# Values estimated by a neural network (not calculations)

Crystal & Symmetry & System & Method & Remark & Valence band maximum below the vacuum level [eV] \\
\hline
Dy₂O₂Se & R3 & (10-17)-oriented surface & ML-r2SCAN & 4f levels left out & 5.1 \\
Cs₃BP₂ & C2/c & (001)-oriented surface & ML-r2SCAN & - & 2.1 \\
Li2Zn2InSiSbTe5 & R3m & (11-20) surface & ML-r2SCAN+rVV10 & - & 5.1 \\
MoGe₂O₇ & P2/c & (010)-oriented surface & ML-r2SCAN+U+rVV10 & - & 8.5 \\
C₃H₆O₂ & Pnma & (101)-oriented surface & ML-r2SCAN & - & 6.0 \\
In₂₄Si₅O₄₆(CO₂) & P2/m & (101)-oriented surface & ML-r2SCAN & - & 6.9 \\
Bi₂CdS₄ & R-3m & (0001)-oriented surface & ML-r2SCAN+rVV10 & - & 6.5 \\
NaBiTe₂ & Fd-3m & (110)-oriented surface & ML-r2SCAN+rVV10 & - & 5.0 \\